Rough figures, taken from calculations and perturbed at random

approximate HSE06 run on β-Ga2O3, vacancy left by a missing Ga atom next to Zr at a site normally held by Ga (remark: the host may rearrange around Zr_Ga–v_Ga(+1); Zr_Ga–v_Ga can rearrange into a lower defect; v_Ga can rearrange into a lower defect) finished: energy released by the reaction Zr_Ga(+1) + v_Ga(0) → Zr_Ga–v_Ga(+1) = 0.38 eV
approximate HSE06 run on polar orthorhombic HfO2, single Ti atom replacing Hf next to a single Mg atom replacing Hf finished: binding energy (attraction positive) for Mg_Hf(-2) + Ti_Hf(-1) → Mg_Hf–Ti_Hf(-3) = -0.06 eV
approximate HSE06 run on 4H-SiC, complex of O in place of one C atom and substitutional P on the C sublattice finished: association energy for O_C(0) + P_C(+1) → O_C–P_C(+1) = 1.18 eV
approximate HSE06 run on wurtzite GaN, one Ge atom in place of a host Ga atom with Fe at a site normally held by Ga as its nearest neighbour finished: energy gain upon Fe_Ga(-1) + Ge_Ga(+1) → Fe_Ga–Ge_Ga(0) = 0.51 eV